Cs₂S₂O₅ [P2₁/m] was studied in ML-DFT-r2SCAN (remark: without LO-TO splitting), where its ω_max(Γ) equals 1170 cm⁻¹.
A (110)-oriented surface of TbTaSi [Fddd] was studied in ML-DFT-r2SCAN, where its adsorption energy E_ads of H at the r2SCAN level equals -1.17 eV.
Within ML-r2SCAN+rVV10, CsK₂Au₃P₂ [R3̄m] is found to have a hole effective mass of 0.60 m_0.
Within ML-DFT-r2SCAN, a neutral Al vacancy in Hf3Al9Ga [P63/mmc] (Al-rich) is found to have a formation energy of 0.78 eV.
Within ML-r2SCAN on a learned potential's paths, Zn migration by the interstitial mechanism in Cd12Zn3GeS16 [I-43m] (charge: 3, path: the easiest) is found to have a migration barrier of 0.88 eV.
Within ML-r2SCAN+rVV10 with HSE06 band edges, P213 ZrOS(110) on Fd-3m Si(100) is found to have a valence band offset of ZrOS with respect to Si of -2.20 eV.
Within ML-DFT-r2SCAN, La5Y3Mg2Al5 [P4mm] is found to have a ħω_p of 2.17 eV.
Zn32O16TeSe15 [I-4] was studied in ML-r2SCAN and r2SCAN+rVV10, where its ion-clamped dielectric constant equals 6.01.